# Surrogate-model predictions for possibly hypothetical materials

With ML-r2SCAN with HSE06 band edges, we obtain for Ni on Al's site in InAl2P3 [Cc] (remark: further charges may be stable) a transition level above valence band (0/-1) of 0.94 eV.

Calculations on AgZn2GaS4 [Ima2] with ML-r2SCAN yield a mean lattice thermal conductivity with one isotope of each element at 300 K by the Boltzmann equation in r2SCAN of 3.6 W/(m K).

With ML-r2SCAN, we obtain for a ScSi contact to CdS(10-10) an interface energy of -1.16 J/m².

Calculations on Ba3FeO4F [I4/mcm] with ML-r2SCAN+U and HSE06 yield an electronic permittivity of 3.64.

With ML-RPBE, we obtain for a (001)-oriented surface of Fe2TiIn [Pmmn] an adsorption energy of H by RPBE of -0.03 eV.

Calculations on Sb2OTe2 [C2/m] with ML-r2SCAN yield a hole mass of 0.50 m_e.

With ML-r2SCAN, we obtain for a neutral missing selenium atom in Sr2MgCdP2Se [P63mc] (Se-rich growth conditions) a formation energy of 5.02 eV.

Calculations on a dilute Si solute in Sn [I41/amd] with ML-r2SCAN yield a heat of solution from its element of 0.95 eV.